Machine-learning estimates, not calculations

crystal & space group & system & method & result \\
\hline
HfSiO4 & I41/amd & H at an interstitial site paired with Sn on the Hf sublattice at nearest-neighbour distance & ML-estimated HSE06 & binding energy (attraction positive) for Sn_Hf(0) + H_i(+1) → Sn_Hf–H_i(+1) 0.11 eV \\
hexagonal La2O3 & - & interstitial N atom next to an extra Fe atom between lattice sites & estimated HSE06 & binding energy (positive if they attract) (Fermi level at the conduction band's bottom) 0.34 eV \\
alpha-Ge & - & Pd on Ge's site next to interstitial O & estimated HSE06 & energy gain upon Pd_Ge(0) + O_i(0) → Pd_Ge–O_i(0) 0.54 eV \\
bixbyite In2O3 & - & first-neighbour pair formed by Hf occupying one In site and La occupying one In site & ML-predicted HSE06 & binding energy with pair and constituents neutral 0.12 eV \\
α-quartz SiO2 & P3221 & complex of an Al atom occupying a Si site and an extra, interstitial C atom & ML-HSE06 & binding energy (attraction positive) for Al_Si(-1) + C_i(+1) → Al_Si–C_i(0) 1.53 eV \\
zinc-blende ZnTe & - & complex of a P_Te substitution and Sc replacing a Zn atom & ML-estimated HSE06 & Fermi-level-dependent binding energy at the valence band's top 0.62 eV \\
BN & - & Au interstitial [+1], zinc-blende & ML-predicted r2SCAN & migration energy 1.23 eV \\
Si3N4 & - & +2 state of interstitial Pd atoms, β-phase & estimated HSE06 & hopping barrier for long-range diffusion 0.47 eV \\